Machine-learning estimates, not calculations

compound & symmetry & system & theory & remark & result \\
\hline
α-Al2O3 & R-3c & Mn on Al's site next to interstitial Fe & ML-predicted HSE06 & shallow levels aren't counted & ε(+2/+1) − E$_{v}$ 2.56 eV \\
4H-SiC & P63mc & Te on Si's site next to interstitial H & surrogate HSE06 & shallow levels aren't counted & ε(+3/+1) − E$_{v}$ 0.6 eV \\
monoclinic HfO$_{2}$ & - & cadmium–manganese complex (Cd$_\text{Hf}$–Mn$_\text{i}$) & ML-estimated HSE06 & shallow levels aren't counted & ε(-2/-3) − E$_{v}$ 4.95 eV \\
α-quartz SiO$_{2}$ & - & arsenic–calcium complex (As$_\text{Si}$–Ca$_\text{Si}$) & surrogate HSE06 & shallow levels aren't counted & ε(+2/+1) − E$_{v}$ 0.55 eV \\